Estimated by a model fitted to DFT

silicon, Ag_Si substitution next to a Se atom occupying a Si site by ML-predicted HSE06 (remark: shallow levels aren't counted) -> transition level above valence band (0/-1) 0.96 eV
α-Al2O3, interstitial Li next to interstitial Ni by ML-predicted HSE06 (remark: shallow levels aren't counted) -> transition level above valence band (+3/+2) 2.47 eV
InGaZnO4 in P2/m, Lu_In-Sn_In pair, an ordered alloy by ML-estimated HSE06 -> binding energy (positive if they attract) (Lu_In(0) + Sn_In(+1) → Lu_In–Sn_In(+1)) 0.03 eV
3C-SiC, Si monovacancy as a nearest neighbour of one Na atom in an interstitial position by ML-estimated HSE06 (remark: shallow levels aren't counted) -> location of ε(+1/0) above the valence band edge 0.44 eV
rutile SnO2, nearest-neighbour pair of F on the O sublattice and a single N interstitial by ML-HSE06 (remark: shallow levels aren't counted) -> thermodynamic +2/+1 level above the valence band 1.43 eV
HfO2 in Pca21, substitutional Sc on the Hf site next to B on the Hf sublattice by ML-estimated HSE06 -> binding energy evaluated at the host's own trapped hole's level 0.68 eV
beta-Ga2O3 in C2/m, complex of one N atom in place of a host O atom and the Sc-on-Ga substitution at nearest-neighbour separation by ML-estimated HSE06 -> binding energy of the pair in charge state +4 -0.88 eV
low quartz (SiO2), C on Si's site next to Fe on Si's site by estimated HSE06 -> binding energy (positive if they attract) (C_Si(0) + Fe_Si(+1) → C_Si–Fe_Si(+1)) 0.75 eV
wurtzite GaN in P63mc, extra Co atom between lattice sites and S at a site normally held by N on neighbouring sites by surrogate HSE06 -> binding energy when E_F lies at the conduction band's bottom -0.55 eV
germanium, complex of a V_Ge vacancy and interstitial N by ML-estimated HSE06 (remark: shallow levels aren't counted) -> transition level above valence band (+1/0) 0.04 eV
monoclinic ZrO2, nearest-neighbour pair of substitutional Sn on the Zr site and Al on the Zr sublattice by surrogate HSE06 -> binding energy (positive if they attract) (Fermi level at mid-gap) 0.16 eV
In2O3 in Ia-3, migration of interstitial Ge, bixbyite, charge +4 by ML-r2SCAN -> kinetic barrier to long-range diffusion 1.49 eV
Hf0.5Zr0.5O2 in hafnia's polar orthorhombic form, with Hf and Zr in alternate (001) planes, single Al atom replacing Zr and the In-on-Zr substitution on neighbouring sites by ML-estimated HSE06 -> equilibrium binding energy at the host's own trapped hole's level 0.95 eV